Properties predicted by machine learning for materials that may not exist (not first-principles results)

Compound; Theory; ΔG_seg at grain boundaries [eV]
F in Ni at 800 K; ML-r²SCAN; -1.4